Calculated results with some random noise added

Q: What does approximate r2SCAN give for migration of interstitial germanium in SnO in P4/nmm (tetragonal, charge +2)?
A: The diffusion barrier (within the (0 0 1) plane) is 0.91 eV.

Task: estimate the approximate HSE06 result for La substituting for Zr immediately neighbouring a single Mg atom replacing Hf in HfZrO4 in Pc (an ordered alloy) (remark: the host may rearrange around La_Zr–Mg_Hf(-1)).
Answer: (-1/-3) level measured from the valence band maximum 1.7 eV

Q: What does approximate HSE06 give for a complex of B at a site normally held by Si and the H_i defect at nearest-neighbour separation in 4H-SiC (remark: at or just beyond a band edge in HSE06)?
A: The -1/-2 level relative to the VBM is 3.16 eV.

Q: What does approximate HSE06 give for B on Be's site in bromellite (BeO)?
A: The energy of the +1/-1 transition above the valence band top is 7.17 eV.

Task: estimate the approximate HSE06 result for substitutional Al on the Hf site and substitutional F on the O site on neighbouring sites in monoclinic HfO2.
Answer: fixed-charge binding energy for Al_Hf(0) + F_O(+1) → Al_Hf–F_O(+1) 0.54 eV

Q: What does approximate HSE06 give for a single B atom replacing Mg as a nearest neighbour of substitutional Ti on the Mg site in MgO in Fm-3m (remark: B_Mg–Ti_Mg can rearrange into a lower defect)?
A: The energy released by the reaction B_Mg(+1) + Ti_Mg(+2) → B_Mg–Ti_Mg(+3) is -0.04 eV.

Task: estimate the approximate HSE06 result for the nearest-neighbour configuration of one Zn atom in place of a host Al atom and substitutional Y on the Al site in α-Al2O3 in R-3c.
Answer: E(+2/+1) − E_VBM 0.32 eV

Task: estimate the approximate HSE06 result for the P_Si-H_i complex in alpha-quartz SiO2 (remark: the host may rearrange around P_Si–H_i(-2)).
Answer: 0/-2 level relative to the VBM 6.59 eV